- DySb (space group Fm-3m): ML-r²SCAN+rVV10 Poisson ratio 0.24
- Zn3Ga55Co20Au2 (space group No. 10): ML-r2SCAN Poisson ratio 0.28
- Ca2Ru2Rh3Ti4 (space group No. 69): ML-r2SCAN Poisson ratio 0.34
- LaRhC2 (space group No. 9): ML-r2SCAN Poisson ratio 0.32
- La3Ag7Si2 (space group No. 166): ML-r2SCAN Poisson ratio 0.35
- BaY2S4 (space group No. 122): ML-r²SCAN+rVV10 Poisson ratio 0.28
- NbSiFe4 (space group No. 216): ML-r2SCAN Poisson ratio 0.27
- IrGa3 (space group Im-3): ML-r²SCAN+rVV10 Poisson ratio 0.30
- LaNi7Pt56 (space group Fm-3m): ML-r2SCAN Poisson ratio 0.38
- AgMn2GaS4 (space group No. 121): ML-r2SCAN Poisson ratio 0.37
- LiMn2Mo17O28 (space group No. 122): ML-r²SCAN+U Poisson ratio 0.36
- La5Gd5Mg4O18 (space group No. 62): ML-r²SCAN+U Poisson ratio 0.28
- Ca2GeTe4 (space group No. 121): ML-r²SCAN+rVV10 Poisson ratio 0.39
- Sr2PdTi3Ga4 (space group No. 115): ML-r2SCAN Poisson ratio 0.29
- Y8CuAu2 (space group No. 12): ML-r2SCAN Poisson ratio 0.31
- BaCa14Ce (space group No. 123): ML-r2SCAN Poisson ratio 0.28
- La3Y2Mg2BiO12 (space group No. 1): ML-r²SCAN+U Poisson ratio 0.29
- Cu2Ni2Pt3F10 (space group No. 99): ML-r²SCAN+U Poisson ratio 0.38
- Ta8BiTe (space group No. 107): ML-r²SCAN+rVV10 Poisson ratio 0.30
- TlGaSe2 (space group No. 11): ML-r²SCAN+rVV10 Poisson ratio 0.31
- Y5Ga4Br4 (space group No. 140): ML-r²SCAN+rVV10 Poisson ratio 0.23
- Ga4Ni2PdC5 (space group No. 12): ML-r2SCAN Poisson ratio 0.30
- NaSrZr2F11 (space group C2/m): ML-r²SCAN+U Poisson ratio 0.31
- Cs2Cd3Sb2Cl8 (space group No. 11): ML-r²SCAN+rVV10 Poisson ratio 0.32